# Values estimated by a neural network for possibly hypothetical materials (not calculations)

Calculations on the v_Sb^0 defect in Ag3Sb (space group No. 16) (Sb-rich) with ML-r2SCAN yield a defect formation enthalpy ΔHf of 1.0 eV.
Calculations on the v_Se^0 defect in FeGePSe (space group No. 160) (Se-rich) with ML-r2SCAN yield a defect formation enthalpy ΔHf of 2.3 eV.
Calculations on a neutral C vacancy in Co3CaC (space group R-3m) (C-rich) with ML-r2SCAN yield a defect formation enthalpy ΔHf of 0.9 eV.
With ML-r2SCAN, we obtain for the v_N^0 defect in dichromium nitride (space group No. 60) (N-rich) a defect formation enthalpy ΔHf of 2.2 eV.
With ML-PBEsol, we obtain for a neutral Pt vacancy in Pt9Al6Si10 (space group Imm2) (Pt-rich) a defect formation enthalpy ΔHf of 1.1 eV.
Calculations on the v_Er^0 defect in AlMg11Er (space group No. 12) (Er-rich) with ML-r2SCAN yield a defect formation enthalpy ΔHf of 2.5 eV.
With ML-r2SCAN, we obtain for a neutral B vacancy in YbB6 (space group Pm-3m) (B-rich) a defect formation enthalpy ΔHf of 3.1 eV.
Calculations on the Va_Se^0 defect in VNa3Se4 (space group No. 161) (Se-rich) with ML-HSE06+D3 yield a defect formation enthalpy ΔHf of 2.3 eV.
With ML-r2SCAN, we obtain for the v_O^0 defect in Cu3YO3 (space group No. 52) (O-rich) a defect formation enthalpy ΔHf of 3.9 eV.
With ML-r2SCAN, we obtain for the v_O^0 defect in Zr6PaGdO16 (space group No. 1) (O-rich) a defect formation enthalpy ΔHf of 5.9 eV.
Calculations on the v_As^0 defect in In6Sr15Sb19As6 (space group No. 194) (As-rich) with ML-r2SCAN+rVV10 yield a defect formation enthalpy ΔHf of 1.4 eV.
Calculations on a neutral O vacancy in KSrBiTeO6 (space group P-1) (O-rich) with ML-r2SCAN yield a defect formation enthalpy ΔHf of 2.6 eV.
With ML-r2SCAN+rVV10, we obtain for the v_Ba^0 defect in TaBaTe3 (space group No. 194) (Ba-rich) a defect formation enthalpy ΔHf of 3.9 eV.
With ML-r2SCAN+rVV10, we obtain for the v_Te^0 defect in AgLiSrTeSe (space group No. 119) (Te-rich) a defect formation enthalpy ΔHf of 2.7 eV.
With ML-r2SCAN, we obtain for the v_Cu^0 defect in Al2Au7Cu2 (space group No. 12) (Cu-rich) a defect formation enthalpy ΔHf of 0.3 eV.
With ML-r2SCAN, we obtain for a neutral Ge vacancy in LaGe (space group Cmcm) (Ge-rich) a defect formation enthalpy ΔHf of 2.1 eV.
Calculations on a neutral O vacancy in CrTiO5 (space group Cc) (O-rich) with ML-r2SCAN yield a defect formation enthalpy ΔHf of 1.8 eV.
Calculations on the v_Ru^0 defect in SnRuPd (space group No. 129) (Ru-rich) with ML-r2SCAN+rVV10 yield a defect formation enthalpy ΔHf of 0.6 eV.
With ML-r2SCAN, we obtain for the v_O^0 defect in PdMg2GeO6 (space group No. 14) (O-rich) a defect formation enthalpy ΔHf of 2.5 eV.
With ML-r2SCAN, we obtain for the v_Sn^0 defect in SnRhCoHf (space group No. 216) (Sn-rich) a defect formation enthalpy ΔHf of 2.9 eV.
Calculations on the Va_Pb^0 defect in PbCo2V2O8 (space group No. 148) (Pb-rich) with ML-r2SCAN+U yield a defect formation enthalpy ΔHf of 4.6 eV.
Calculations on the v_O^0 defect in Ir2NaO6 (space group No. 162) (O-rich) with ML-r2SCAN yield a defect formation enthalpy ΔHf of 2.3 eV.
Calculations on the v_O^0 defect in Ga2HfO2 (space group No. 8) (O-rich) with ML-r2SCAN+U yield a defect formation enthalpy ΔHf of 5.5 eV.
Calculations on the v_Fe^0 defect in Fe6LiGe5 (space group No. 166) (Fe-rich) with ML-r2SCAN yield a defect formation enthalpy ΔHf of 0.8 eV.
Calculations on the v_Se^0 defect in NbSi2RhSe6 (space group No. 148) (Se-rich) with ML-r2SCAN+rVV10 yield a defect formation enthalpy ΔHf of 2.8 eV.
With ML-r2SCAN, we obtain for a neutral O vacancy in LiV2Cu6IrO15 (space group P4/nmm) (O-rich) a defect formation enthalpy ΔHf of 0.6 eV.
Calculations on a neutral Ga vacancy in Zr3GaN (space group Cmcm) (Ga-rich) with ML-r2SCAN yield a defect formation enthalpy ΔHf of 3.3 eV.
With ML-r2SCAN+rVV10, we obtain for the v_P^0 defect in Np2Rb2Ge2PSe7 (space group No. 12) (P-rich) a defect formation enthalpy ΔHf of 1.6 eV.
With ML-r2SCAN, we obtain for a neutral O vacancy in Rh2WO6 (space group Pbcn) (O-rich) a defect formation enthalpy ΔHf of 3.5 eV.
With ML-r2SCAN+U, we obtain for the v_P^0 defect in diphosphorus triselenide (space group No. 73) (P-rich) a defect formation enthalpy ΔHf of 1.0 eV.
Calculations on a neutral N vacancy in NaNbN2 (space group Pm) (N-rich) with ML-r2SCAN yield a defect formation enthalpy ΔHf of 2.5 eV.
Calculations on a neutral Rh vacancy in Sr2Ca3In8Ge8Rh12 (space group I-43m) (Rh-rich) with ML-r2SCAN yield a defect formation enthalpy ΔHf of 1.0 eV.